Estimates, from a fitted model

# ML-estimated fundamental band gap [electron volts]; ML-estimated elastic modulus E [GPa]; ML-estimated bulk modulus K [gigapascals]
Si(Cd₂O₃)₂: 3.03 114 130
CuS0.4W0.6O4: 2.49 113 88
Sc1.5Ga0.5O3: 5.71 231 189
Ca₀.₇₃Ti₀.₉₅Cd₀.₂₇O₃: 3.31 229 171
Sr₆ZrZn₆Ir₃S₂₀: 1.87 69 57
Pb₀.₈₂Ge₀.₁₈Se: 0.28 59 47.5
Al0.85In0.15As0.44Sb0.56: 1.51 80 63
Ga1.8In0.2HgS4: 2.81 58 46.7
Ba₀.₁₅Sr₂.₈₅ZnRhO₆: 0.96 133 122
Ba6Ga2SnS11: 2.78 54 41.9
ScBi(SeO3)3: 3.99 58 36.1
MnPHN: 1.66 120 72
Ca₂GaInO₅: 4.04 139 132
LiTbTe₂: 1.68 50 33.6
PSI: 2.31 21.6 13.2
KSb₀.₉₉Nb₀.₀₁P₂S₆: 2.77 24.7 18.8